Task: estimate the ML-r²SCAN+rVV10 with HSE06 band edges result for monolayer Sb₂Te₃ in contact with Ga (010) (remark: this method failed a lab check).
Answer: electron barrier height -0.22 eV

Q: What does ML-HSE06+SOC give for Hg₀.₆₈₇₅Zn₀.₁₈₇₅Cd₀.₁₂₅Te/CdS, pseudomorphic on CdTe(001) (remark: this method failed a lab check)?
A: The valence band offset of Hg₀.₆₈₇₅Zn₀.₁₈₇₅Cd₀.₁₂₅Te with respect to CdS is 1.03 eV.

Q: What does ML-r²SCAN+rVV10 give for AgCd(NO₂)₃ in R3, #146?
A: The bulk modulus K is 50.9 GPa.

Q: What does ML-r²SCAN+rVV10 give for fluorite CaF₂ (111) on a cubic BaSnO₃ (100) substrate (remark: this method failed a lab check)?
A: The W_sep is 0.75 J m⁻².

Q: What does ML-r²SCAN with hybrid band edges give for a-Nd₂Ti₂O₇ on top of GaN (remark: a learned potential made the glass; this method failed a lab check; 4f levels left out)?
A: The CBO (Nd₂Ti₂O₇ minus GaN) is 1.24 eV.

Q: What does ML-r²SCAN with HSE06 band edges give for a film of EuSi₂ on Si (110), with segregated O (remark: this method failed a lab check)?
A: The electron barrier height is 0.57 eV.

Task: estimate the ML-r2SCAN result for the (001) surface of KIn(SeO3)2 in Pnma.
Answer: VBM depth below vacuum 6.22 eV

Q: What does ML-r2SCAN give for RuCu₂Au₂ in I4/mmm, #139?
A: The bulk modulus K is 175 GPa.

Task: estimate the ML-r²SCAN on a learned potential's paths result for migration of the O vacancy in Sr₆Ca₃ZrO₆ in Fm-3m, #225 (path: the easiest).
Answer: migration barrier E_m 2.44 eV

Task: estimate the ML model of a dielectric-dependent hybrid+SOC result for PbZr₀.₇₅Sn₀.₂₅O₃/Sr₀.₅Ca₀.₅SnO₃, pseudomorphic on SrTiO₃(001) (remark: this method failed a lab check).
Answer: valence band offset of PbZr₀.₇₅Sn₀.₂₅O₃ with respect to Sr₀.₅Ca₀.₅SnO₃ 1.53 eV

Q: What does ML-r2SCAN give for the a-Al₂O₃/AuSc interface, interfacial oxygen 7 nm⁻² (remark: a learned potential made the glass; this method failed a lab check)?
A: The EWF is 3.98 eV.

Q: What does ML-r2SCAN give for Zn₃Mo₂O₉ in R-3c, #167?
A: The ε_∞ is 3.62.

Q: What does ML-r2SCAN give for the (101) surface of FeSb2 in Pnnm?
A: The workfunction is 4.58 eV.

Task: estimate the ML-r²SCAN+U result for Ba₂YPuZn₄O₁₁ in C2/c, #15.
Answer: bulk modulus K 108 GPa

Task: estimate the ML-r²SCANh result for CaTi4Cd2B4O17 in Pmn21.
Answer: static dielectric constant 28.7

Q: What does ML-r2SCAN give for a neutral missing Cu atom (v_{Cu}) in Pd₂CuSi in Pnma, #62 (copper chemical potential at its upper limit)?
A: The E_f is 0.70 eV.